{"compound": "BaCu2O2", "space_group": "I4_1/amd", "system": "Cu-on-Ba antisite (Cu_Ba)", "method": "ML-DD-RSH-CAM", "remark": "further charges may be stable", "charge-state transition level (0/−1) referenced to the VBM [eV]": 0.93}
{"compound": "S4Tl2Zn3", "space_group": "Ibam", "system": "S vacancy (V_S)", "method": "ML-r2SCAN+rVV10 with HSE06 band edges", "remark": "further charges may be stable", "charge-state transition level (0/−1) referenced to the VBM [eV]": 1.94}
{"compound": "AlAs2Ga", "space_group": "R3m", "system": "substitutional Si on the As site (Si_As)", "method": "ML-r2SCAN with HSE06 band edges", "remark": "further charges may be stable", "charge-state transition level (0/−1) referenced to the VBM [eV]": 0.07}
{"compound": "InP (indium monophosphide)", "space_group": "P6_3mc", "system": "substitutional Mg on the In site (Mg_In)", "method": "ML-HSE06 hybrid DFT", "remark": "further charges may be stable", "charge-state transition level (0/−1) referenced to the VBM [eV]": 0.05}
{"compound": "Ag3SbSe4", "space_group": "Pmn2_1", "system": "Sb-on-Se antisite (Sb_Se)", "method": "ML-DD-RSH-CAM", "remark": "further charges may be stable", "charge-state transition level (0/−1) referenced to the VBM [eV]": 0.71}
{"compound": "AgBi2FO3", "space_group": "P2_1/m", "system": "F vacancy (V_F)", "method": "ML-r2SCAN with HSE06 band edges", "remark": "further charges may be stable", "charge-state transition level (0/−1) referenced to the VBM [eV]": 2.31}
{"compound": "Ca8S7Te", "space_group": "Fm-3m", "system": "Te vacancy (V_Te)", "method": "ML-r2SCAN+rVV10 with HSE06 band edges", "remark": "further charges may be stable", "charge-state transition level (0/−1) referenced to the VBM [eV]": 2.85}
{"compound": "GeP4SiZn2", "space_group": "I-4", "system": "Zn vacancy (V_Zn)", "method": "ML-r2SCAN with HSE06 band edges", "remark": "further charges may be stable", "charge-state transition level (0/−1) referenced to the VBM [eV]": 0.37}
{"compound": "AgCd2GaS4", "space_group": "I-42m", "system": "Ag vacancy (V_Ag)", "method": "ML-HSE06 hybrid DFT", "remark": "further charges may be stable", "charge-state transition level (0/−1) referenced to the VBM [eV]": 0.16}
{"compound": "Cu2GeTe4Zn", "space_group": "I-42m", "system": "Cu-on-Zn antisite (Cu_Zn)", "method": "ML-DD-RSH-CAM", "remark": "further charges may be stable", "charge-state transition level (0/−1) referenced to the VBM [eV]": 0.02}
{"compound": "ZrO2", "space_group": "Pca21", "system": "Mn on Zr's site", "method": "ML-HSE06 hybrid DFT", "remark": "further charges may be stable", "charge-state transition level (0/−1) referenced to the VBM [eV]": 1.91}
{"compound": "CaF2 (calcium difluoride)", "space_group": "Pbcn", "system": "F vacancy (V_F)", "method": "ML-r2SCAN with HSE06 band edges", "remark": "further charges may be stable", "charge-state transition level (0/−1) referenced to the VBM [eV]": 8.61}
{"compound": "KAsF6 (potassium hexafluoroarsenate(V))", "space_group": "R-3m", "system": "substitutional N on the F site (N_F)", "method": "ML-r2SCAN with HSE06 band edges", "remark": "further charges may be stable", "charge-state transition level (0/−1) referenced to the VBM [eV]": 4.93}
{"compound": "olivine-type GeMg2S4", "system": "S-on-Ge antisite (S_Ge)", "method": "ML-r2SCAN with HSE06 band edges", "remark": "further charges may be stable", "charge-state transition level (0/−1) referenced to the VBM [eV]": 2.24}
{"compound": "Al3P2Sb", "space_group": "Cmc2_1", "system": "Sb vacancy (V_Sb)", "method": "ML-HSE06 hybrid DFT", "remark": "further charges may be stable", "charge-state transition level (0/−1) referenced to the VBM [eV]": 1.26}
{"compound": "C33Si31", "space_group": "P3m1", "system": "substitutional N on the C site (N_C)", "method": "ML-DD-RSH-CAM", "remark": "further charges may be stable", "charge-state transition level (0/−1) referenced to the VBM [eV]": 2.96}
{"compound": "ILaO9V2", "space_group": "Pbcm", "system": "substitutional Co on the vanadium site (Co_V)", "method": "ML-r2SCAN with HSE06 band edges", "remark": "further charges may be stable", "charge-state transition level (0/−1) referenced to the VBM [eV]": 1.80}
{"compound": "AgAlSe2 (silver aluminium diselenide)", "space_group": "I-42d", "system": "Se-on-Al antisite (Se_Al)", "method": "ML-HSE06 hybrid DFT", "remark": "further charges may be stable", "charge-state transition level (0/−1) referenced to the VBM [eV]": 1.14}
{"compound": "MgGeN2 (magnesium germanium nitride)", "space_group": "I-42d", "system": "substitutional Li on the Mg site (Li_Mg)", "method": "ML-HSE06 hybrid DFT", "remark": "further charges may be stable", "charge-state transition level (0/−1) referenced to the VBM [eV]": 0.82}
{"compound": "Se3TeZn4", "space_group": "P-43m", "system": "substitutional Li on the Zn site (Li_Zn)", "method": "ML-HSE06 hybrid DFT", "remark": "further charges may be stable", "charge-state transition level (0/−1) referenced to the VBM [eV]": 0.10}
{"compound": "B6O18RhSr6Y", "space_group": "R-3", "system": "substitutional Li on the Sr site (Li_Sr)", "method": "ML-r2SCAN with HSE06 band edges", "remark": "further charges may be stable", "charge-state transition level (0/−1) referenced to the VBM [eV]": 1.52}
{"compound": "Zn2P2O6", "space_group": "C2/m", "system": "P vacancy", "method": "ML-HSE06 hybrid DFT", "remark": "further charges may be stable", "charge-state transition level (0/−1) referenced to the VBM [eV]": 1.89}
{"compound": "ScNbO4 (scandium orthoniobate)", "space_group": "P2/c", "system": "substitutional Zr on the Sc site (Zr_Sc)", "method": "ML-DD-RSH-CAM", "remark": "further charges may be stable", "charge-state transition level (0/−1) referenced to the VBM [eV]": 5.62}
{"compound": "FeK4Sb6Sn3Te15", "space_group": "C2/c", "system": "substitutional Si on the Te site (Si_Te)", "method": "ML-DD-RSH-CAM", "remark": "further charges may be stable", "charge-state transition level (0/−1) referenced to the VBM [eV]": 0.25}
{"compound": "AlLa3MnS7", "space_group": "P6_3", "system": "S-on-Al antisite (S_Al)", "method": "ML-HSE06 hybrid DFT", "remark": "further charges may be stable", "charge-state transition level (0/−1) referenced to the VBM [eV]": 1.09}
{"compound": "CaAgScS3", "space_group": "P21/m", "system": "Li on Ca's site", "method": "ML-r2SCAN with HSE06 band edges", "remark": "further charges may be stable", "charge-state transition level (0/−1) referenced to the VBM [eV]": 0.04}
{"compound": "B4N", "space_group": "R-3m", "system": "N vacancy (V_N)", "method": "ML-HSE06 hybrid DFT", "remark": "further charges may be stable", "charge-state transition level (0/−1) referenced to the VBM [eV]": 2.51}
{"compound": "Bi2O7Sr2", "space_group": "Imma", "system": "substitutional Pb on the Bi site (Pb_Bi)", "method": "ML-r2SCAN with HSE06 band edges", "remark": "further charges may be stable", "charge-state transition level (0/−1) referenced to the VBM [eV]": 0.87}
{"compound": "BeTe", "space_group": "F-43m", "system": "Au on Be's site", "method": "ML-DD-RSH-CAM", "remark": "further charges may be stable", "charge-state transition level (0/−1) referenced to the VBM [eV]": 0.76}
{"compound": "BGaHfO5", "space_group": "Cc", "system": "O vacancy (V_O)", "method": "ML-HSE06 hybrid DFT", "remark": "further charges may be stable", "charge-state transition level (0/−1) referenced to the VBM [eV]": 5.49}
{"compound": "GaAlN2", "space_group": "P3m1", "system": "Ti on Ga's site", "method": "ML-HSE06 hybrid DFT", "remark": "further charges may be stable", "charge-state transition level (0/−1) referenced to the VBM [eV]": 4.25}
{"compound": "Bi2Mg4O9", "space_group": "P-3c1", "system": "substitutional As on the O site (As_O)", "method": "ML-r2SCAN with HSE06 band edges", "remark": "further charges may be stable", "charge-state transition level (0/−1) referenced to the VBM [eV]": 2.65}